ML-DFT (r2SCAN) gives orthorhombic Ag2PbGeSe4 [Ama2] (remark: without LO-TO splitting) a highest Γ-point phonon frequency of 270 1/cm.
ML-r²SCAN+U predicts that monoclinic Mg9V2Co2O16 [P21/m] (remark: without LO-TO splitting) has a highest Γ-point phonon frequency of 750 1/cm.
ML-DFT (r2SCAN) predicts that SrSn2 [Cmcm] (remark: without LO-TO splitting) has a highest Γ-point phonon frequency of 151 1/cm.
ML-DFT (r2SCAN) gives orthorhombic Ti8CrBi2 [Immm] (remark: without LO-TO splitting) a highest Γ-point phonon frequency of 311 1/cm.
ML-r²SCAN+rVV10 predicts that cubic Cs2Sn11Te4Pt3S24 [I-43m] (remark: without LO-TO splitting) has a highest Γ-point phonon frequency of 351 1/cm.
ML-r²SCAN+U predicts that triclinic CuRa3Co4O12 [P1] (remark: without LO-TO splitting) has a highest Γ-point phonon frequency of 669 1/cm.
ML-DFT (r2SCAN) predicts that cubic AuNa5S8 [F-43m] (remark: without LO-TO splitting) has a highest Γ-point phonon frequency of 439 1/cm.
ML-DFT (r2SCAN) gives orthorhombic CaIrGe [Pnma] (remark: without LO-TO splitting) a highest Γ-point phonon frequency of 254 1/cm.